# Surrogate-model predictions for materials that may not exist (not calculations)

With ML-r²SCAN+rVV10 with HSE06 band edges, we obtain for ZnP₂ (001)/PbBr₂ (001) a valence offset (film less substrate) of 1.74 eV.
Calculations on I23 Bi12GeO20(110) on R-3c IrF3(10-14), fit 2 with ML-r²SCAN+rVV10 with HSE06 band edges yield a valence offset (film less substrate) of -0.73 eV.